Estimated by a model fitted to DFT

Task: estimate the estimated r2SCAN+rVV10 result for Fm-3m YB12(111) on P3112 V6C5(0001).
Answer: work of separation 5.6 J/m²